Estimated by a model fitted to DFT

When La(001) on Ta-terminated tungsten carbide-structured TaN(0001) is calculated with ML-estimated r²SCAN+rVV10 (remark: this method has passed no lab check, and failed one on pairs that react), the work of separation is 2.98 J/m².
We ran ML-estimated r²SCAN+rVV10 on a NbB2(10-11) (P6/mmm)/ZrH2(101) (I4/mmm) junction and found that its work of separation is 2.79 J/m².
When V(110) on MgWO4(010) (wolframite structure) is calculated with ML-estimated r²SCAN+rVV10 (remark: this method failed a lab check: a work of adhesion's change between two substrates), the work of separation is 2.44 J/m².
We ran ML-estimated r²SCAN+rVV10 on R-3m Y2C(0001) on P-3m1 PtTe2(0001) and found that its work of separation is 1.98 J/m².
When P6/mmm LaGa2(10-12) on P-3m1 CaMg2N2(0001) is calculated with ML-estimated r²SCAN+rVV10 (remark: this method failed a lab check: work of separation), the work of separation is 1.23 J/m².
We ran ML-estimated r²SCAN+rVV10 on a ZnGa2O4(100) (Fd-3m)/NaH(100) (Fm-3m) junction and found that its work of separation is 1.18 J/m².
We ran ML-estimated r²SCAN+rVV10 on a Ru4Si3(010) (Pnma)/FeNi3(111) (Pm-3m) junction and found that its work of separation is 4.29 J/m².
When a ScS(100) (Fm-3m)/WSi2(001) (I4/mmm) junction is calculated with ML-estimated r²SCAN+rVV10, the work of separation is 2 J/m².